These calculated values have been blurred a little, so none is exact

Formula; Symmetry; System; Method; Remark; Result
wurtzite AlN; -; lithium on the aluminum site next to lithium in place of one aluminum atom; approximate HSE06; "the host may rearrange around Li_Al–Li_Al(0); Li_Al–Li_Al can rearrange into a lower defect"; transition level above valence band (0/-1) 1.86 eV
monoclinic HfO2; -; substitutional Ba on the Hf site as a nearest neighbour of Y at a site normally held by Hf; approximate HSE06; "the host may rearrange around Ba_Hf–Y_Hf(+2); Ba_Hf–Y_Hf(0) has rearranged away from the named sites; the host may rearrange around Ba_Hf–Y_Hf(0)"; +2/0 level relative to the VBM 0.57 eV
3C-SiC; F-43m; nearest-neighbour configuration of C occupying one Si site and B at a site normally held by Si; approximate HSE06; -; +1/0 transition level relative to the CBM (downward) 2.14 eV
wurtzite GaN; -; single B atom replacing Ga in the first coordination shell of one Mg atom in place of a host Ga atom; approximate HSE06; -; binding energy for E_F pinned at mid-gap -0.29 eV
α-Al2O3; R-3c; one Zr atom in place of a host Al atom as a nearest neighbour of Y on the Al sublattice; approximate HSE06; -; complex binding energy for total charge 0 0.32 eV
zincite (ZnO); -; S substituting for O and the N-on-O substitution on neighbouring sites; approximate HSE06; N_O–S_O can rearrange into a lower defect; binding energy (Fermi level at mid-gap) 0.12 eV
β-Ga2O3; C2/m; sulfur in place of one oxygen atom next to a missing oxygen atom; approximate HSE06; "S_O–v_O(+6) may not be converged; the host may rearrange around S_O–v_O(+6)"; +6/+4 ionization level above the VBM 0.49 eV
c-Si; -; As on Si's site next to interstitial Si; approximate HSE06; -; binding energy (positive if they attract) (As_Si(+1) + Si_i(0) → As_Si–Si_i(+1)) 0.26 eV
monoclinic ZrO2; -; niobium atom occupying a zirconium site beside a hafnium atom occupying a zirconium site; approximate HSE06; -; CBM-referenced depth of ε(+1/0) 1.22 eV
diamond-cubic Ge; Fd-3m; In on the Ge sublattice and N occupying one Ge site side by side; approximate HSE06; -; energy of the 0/-1 transition above the valence band top 0.78 eV
SiGe, ordered as zinc blende (the real alloy is random); -; P on Si's site next to P on Si's site; approximate HSE06; "P_Si–P_Si(+2) can rearrange into a lower defect; P_Si–P_Si can rearrange into a lower defect; P_Si(+1) can rearrange into a lower defect"; complex binding energy, P_Si(+1) + P_Si(+1) → P_Si–P_Si(+2) -0.17 eV
diamond (C); -; P on C's site next to Sn on C's site; approximate HSE06; P_C–Sn_C(-1) may not be converged; association energy for P_C(0) + Sn_C(0) + e⁻ → P_C–Sn_C(-1) -0.94 eV
low quartz (SiO2); -; first-neighbour pair formed by S occupying one O site and the Si monovacancy; approximate HSE06; "S_O(+2) may not be converged; the host may rearrange around S_O(+2)"; binding energy for E_F pinned at the valence band's top 13.03 eV
TiO2; -; diffusing Zn interstitials in the +2 charge state, rutile; approximate HSE06; -; migration energy (along [0 0 1]) 0.39 eV
bixbyite In2O3; -; C_O-C_O complex; approximate HSE06; "C_O–C_O(+8) is lower with its parts further apart; C_O–C_O(+8) may not be converged; C_O–C_O(+6) may not be converged; a level of C_O–C_O may be missing"; ε(+8/+6) measured down from the conduction band edge 2.6 eV
rock-salt MgO; -; vacant magnesium site; approximate HSE06; -; ε(0/-1) − E_V 0.85 eV
Hf0.5Zr0.5O2 in hafnia's polar orthorhombic form, with Hf and Zr in alternate (001) planes; -; Y on Zr's site next to a vacancy of O; approximate HSE06; -; fixed-charge binding energy for Y_Zr(-1) + v_O(+1) → Y_Zr–v_O(0) 0.66 eV
Y2O3; -; +1 state of Co(i), bixbyite, unpaired electrons: 2; approximate r2SCAN; -; activation energy for migration (in all three dimensions) 0.97 eV
2H-MoS2; P63/mmc; Se_S-Ti_Mo complex; approximate HSE06; -; E(-1/-2) − E_VBM 1.01 eV